{"compound": "amorphous Ge29Se49Te22", "method": "ML-r2SCAN+rVV10", "remark": "a learned potential made the glass", "elastic modulus [GPa]": 16.6}